* Y2Ru2Ge15 (R-3m): ML-DFT-r2SCAN Fermi velocity v_F (rms) 3.33 ×10⁵ m/s
* Ir2RhSc3 (P4/mmm, no. 123): ML-DFT-r2SCAN elastic constant C33 256 GPa
* TaLa3O7 (C222_1, no. 20): ML-DFT-r2SCAN electronic polarizability α_e 20.8 Å³ per formula unit
* C10H8CdClN3O2 (P-1, no. 2): ML-r2SCAN+rVV10 m_e* (DOS) 6.6 m₀